None of the values below was calculated or measured; each is a machine-learned estimate of what the named method would yield. Some random noise has been added.

This section concerns a defect pair of an interstitial Nb atom and a substitutional vanadium impurity at the In site in indium gallium zinc oxide (InGaZnO4) (P2/m, chemically ordered alloy), whose pairing energy (positive means attraction) for neutral pair from neutral constituents in ML-DFT-HSE06 is 1.96 eV.
For the association energy for neutral defects (positive = bound) for Bi on O's site next to Mo on Hf's site in monoclinic HfO2 (P21/c), the ML-DFT-HSE06 value is 1.52 eV.
The ML-DFT-HSE06 number for the binding energy for neutral pair from neutral constituents (positive = bound) of a palladium–bismuth defect pair (Pd(i)–Bi(W)) in tungstenite (WS2) (P63/mmc) is 1.45 eV.
We consider the complex formed by the aluminum interstitial and the hafnium interstitial in zinc blende GaP, for which the ML-DFT-HSE06 association energy (neutral pair from neutral constituents, positive if bound) is about 0.8 eV.
Applied to C on Ti's site next to Ru on Sr's site in tetragonal SrTiO3 (I4/mcm), ML-DFT-HSE06 gives the binding energy (positive if they attract) (between neutral defects) as 1.23 eV.
The binding energy (positive if they attract) (between neutral defects) obtained with ML-DFT-HSE06 for a Bi dopant on a Ga site complexed with a Te dopant on a N site in wurtzite gallium mononitride is about 0.0 eV.
For a Sb_O-F_i pair in tetragonal stannous oxide, the complex binding energy (positive if bound) for neutral pair from neutral constituents expected from ML-DFT-HSE06 is about 0.0 eV.
The ML-DFT-HSE06 value of the pairing energy (neutral pair from neutral constituents, energy cost of separating the pair) for S_O–Sᵢ in rutile germanium oxide (P4₂/mnm) is 0.4 eV.
For reference, the ML-DFT-HSE06 complex binding energy for neutral defects (positive if bound) for Bi on C's site next to La on C's site in C (Fd-3m) is 1.5 eV.
The value we adopt for the ML-DFT-HSE06 binding energy (positive if they attract) (between neutral defects) of Bi on O's site next to interstitial Co in hexagonal La2O3 (P-3m1) is 3.7 eV.
Within ML-DFT-HSE06, the E_b (energy cost of separating the pair) for neutral defects for interstitial Ag next to interstitial Na in 2H-WSe2 (P63/mmc) comes to 0.8 eV.
According to ML-DFT-HSE06, the binding energy of the complex (neutral defects, > 0 is attractive) for a nearest-neighbor S_O–Si_O pair in monoclinic zirconium(IV) oxide (P2_1/c) equals 0.01 eV.
As for a complex of substitutional Ta on the Ga site and a Na interstitial defect (Ta_Ga–Na_i) in alpha-gallium nitride, the Eb (neutral defects, isolated defects minus complex) with ML-DFT-HSE06 comes out at about 0.1 eV.
For a system consisting of a pair made of Zr at an interstitial site and P incorporated on the Hf sublattice in hafnon (HfSiO4), the ML-DFT-HSE06 binding energy (> 0 is attractive) for neutral pair from neutral constituents is 6.42 eV.
For a system consisting of a Cu–Fe defect pair (Cu_i–Fe_i) in 2H-tungsten diselenide (P63/mmc, No. 194), the ML-DFT-HSE06 binding energy of the complex (neutral defects, > 0 is attractive) is 0.74 eV.
The ML-DFT-HSE06 prediction for the binding energy (positive if they attract) (between neutral defects) of interstitial Cl next to interstitial Ni in wurtzite BeO (P63mc) is 5.6 eV.
The predicted pair stabilization energy (energy saved by combining two neutral defects into a neutral complex) for manganese at a site normally held by Mo directly beside the Cu_Mo substitutional defect in 1L MoSe2, using ML-DFT-HSE06, is 0.9 eV.
